{"compound": "ScRh8Ru8InAl14(001) surface", "space_group": "P-4m2", "method": "ML-RPBE", "H adsorption energy (RPBE) [eV]": -0.55}
{"compound": "Pt2Sb(210) surface", "space_group": "Fm-3m", "method": "ML-RPBE", "S adsorption energy (RPBE) [eV]": -0.41}
{"compound": "InGa3P4(100) surface", "space_group": "P-43m", "method": "ML-RPBE", "O adsorption energy (RPBE) [eV]": 0.44}
{"compound": "La2Ga3(01-12) surface", "space_group": "P-3", "method": "ML-r2SCAN meta-GGA", "hydrogen adsorption energy calculated with the r²SCAN functional [eV]": -0.63}